Formula	Symmetry	Case	Functional	Remark	Result
ordered Ca0.25Sr0.75F2	Pm-3m	Li substitutional on Ca	ML-r²SCAN with HSE06 band edges	further charges may be stable	(0/-) level relative to the valence band maximum 2.30 eV
LaOs2/AlGaN2 (0001) interface	-	-	ML-r²SCAN	-	interfacial energy 0.45 J/m2
Hf3MnIr2	Cmmm	(041) surface	ML-r²SCAN	-	surface formation energy 2.29 J/m2
amorphous K39N37Ca20Li4 oxide	-	-	ML-r²SCAN	a learned potential made the glass	static k value 8.4
amorphous Y59Ge32Ti9 oxynitride with 10% N	-	-	ML-r²SCAN	a learned potential made the glass	estimated energy gap including band tails 3.26 eV
BaRhIrGe2	I-4m2	-	ML-r²SCAN	-	shear modulus G 50 GPa
orthorhombic Sr3SiO (100)/cubic Ge (110) heterointerface, lattice match 2	-	-	ML-r²SCAN+rVV10 with HSE06 band edges	-	valence-band edge of Sr3SiO above that of Ge -0.15 eV
SrZnF4	I4_1/a	-	ML-HSE	-	high-frequency relative permittivity 2.13
hexagonal BN (0001)/cubic SrCl2 (111) heterointerface	-	-	ML-r²SCAN+rVV10 with HSE06 band edges	-	valence-band edge of BN above that of SrCl2 1.31 eV
Ir2P/SiGe (001) interface	-	-	ML-r²SCAN	-	interfacial energy 0.25 J/m2
Cm AlGa3N4(010) [wurtzite (11-20)] on R-3m NaErS2(10-14)	-	-	ML-r²SCAN+rVV10 with HSE06 band edges	4f levels left out	valence-band edge of AlGa3N4 above that of NaErS2 0.06 eV
TiCd3GeO7	I4/mmm	-	ML-r²SCAN+U	without LO-TO splitting	highest Γ-point phonon frequency 763 cm-1
Zn2MoO4(TeO3)	P2_1	W substitutional on Zn, optimal growth conditions for forming the defect	ML-r²SCAN with HSE06 band edges	further charges may be stable	formation energy (EF = Eg/2) 2.02 eV
Ag2GeTe3	Pnma	-	ML-r²SCAN	-	shear modulus G 11.4 GPa
Al0.125Ga0.875As0.625P0.375/GaAsP (12.5% P) interface on GaP(001)	-	-	ML-HSE06+SOC	this method failed a lab check	valence-band edge of Al0.125Ga0.875As0.625P0.375 above that of GaAs0.875P0.125 -0.23 eV
tetragonal TaO2 (100) on an orthorhombic Si2CN4 (100) substrate	-	-	ML-r²SCAN+rVV10 with HSE06 band edges	this method failed a lab check	φBn 3.03 eV
CaGe2/4H-SiC (000-1) interface	-	-	ML-r²SCAN with HSE06 band edges	this method failed a lab check	φBn 2.93 eV
CdAl2Te4	P4/nbm	Te on Al's site	ML-HSE	further charges may be stable	(0/-) level relative to the valence band maximum 1.28 eV
YTe2	P21/c	(100) surface	ML-r²SCAN+rVV10	-	ionization energy 5.22 eV
GeC6P2H18O4	P2_1/c	-	ML-r²SCAN+rVV10	-	bulk modulus K 12.1 GPa
Al0.6875Ga0.3125As0.6875P0.3125/InAlP (62.5% In) interface on GaAs(110)	-	-	ML-HSE06+SOC	this method failed a lab check	conduction-band edge of In0.625Al0.375P above that of Al0.6875Ga0.3125As0.6875P0.3125 -0.03 eV
Zn2GeThN4	I-4	V_Zn migration, ion charge: 2, path: the easiest	ML-r²SCAN on a learned potential's paths	-	diffusion energy barrier 1.29 eV
LaH2 on diamond(111)	-	-	ML-r²SCAN with HSE06 band edges	this method failed a lab check	φBn 4.10 eV
V2MnRh	P4/nmm	-	ML-r²SCAN	-	shear modulus G 77 GPa
In2GeS4	P2_1	-	ML-r²SCAN	-	shear modulus G 13.4 GPa
amorphous Zn65Al18Sn17 oxide	-	-	ML-r²SCAN+rVV10	a learned potential made the glass	ΔE_form -1.93 eV atom⁻¹
BaAu2P4	Fddd	Au vacancy, optimal growth conditions for forming the defect	ML-r²SCAN with HSE06 band edges	further charges may be stable	formation energy (EF = Eg/2) 0.68 eV
cubic ScS (100) on a cubic Rb2PtCl6 (100) substrate, lattice match 3	-	-	ML-r²SCAN+rVV10 with HSE06 band edges	this method failed a lab check	φBn 0.78 eV
(As4H4N2)(As6H2O2F4)	P-1	-	ML-r²SCAN+rVV10	-	effective mass of holes 1.73 m₀
a-Se-As-Ge (30 at.% As and 11 at.% Ge, balance Se)	-	-	ML-r²SCAN+rVV10	a learned potential made the glass	density (d) 4.31 g cm⁻³
SmPd4Au5	P4/m	-	ML-r²SCAN	-	shear modulus G 36.9 GPa
La2Mg4CuAu	Amm2	-	ML-r²SCAN	-	estimated E_gap 0.00 eV